Properties predicted by machine learning for known or invented materials (not simulated directly):

ML-r2SCAN+U shifted to the HSE06 gap run on nickel chromium palladium oxide (Ni2CrPdO6) [P-1, #2] finished: estimated blueshift of the absorption onset from the bandgap = 0.117 eV
ML-r2SCAN+U shifted to the HSE06 gap run on Ba2Tb2Fe4O11 [Ibam] (remark: 4f levels left out) finished: estimated blueshift of the absorption onset from the bandgap = 0.441 eV
ML-r2SCAN+U shifted to the HSE06 gap run on aluminum chromium oxide (Al3CrO6) [R32, #155] finished: estimated blueshift of the absorption onset from the bandgap = 0.089 eV
ML-r2SCAN+rVV10 shifted to the HSE06 gap run on La2AgAlTe5 [Cmc21] finished: estimated blueshift of the absorption onset from the bandgap = 0.268 eV
ML-r2SCAN shifted to the HSE06 gap run on Yb(BrO3)3 [Fmmm] finished: estimated blueshift of the absorption onset from the bandgap = 0.045 eV
ML-r2SCAN shifted to the HSE06 gap + spin-orbit coupling run on BiLa(BO3)2 [R-3] finished: estimated blueshift of the absorption onset from the bandgap = 0.100 eV
ML-r2SCAN+rVV10 shifted to the HSE06 gap run on C14H8N2O8 [P-1, #2] finished: estimated blueshift of the absorption onset from the bandgap = 0.083 eV
ML-r2SCAN shifted to the HSE06 gap + spin-orbit coupling run on calcium bismuth phosphide (Ca6Bi3P) [C2/m, #12] finished: estimated blueshift of the absorption onset from the bandgap = 0.192 eV